Approximate values from a learned model for possibly hypothetical materials:

ML-r2SCAN gives InZrLaCa [F-43m] a compression modulus of 47.8 GPa.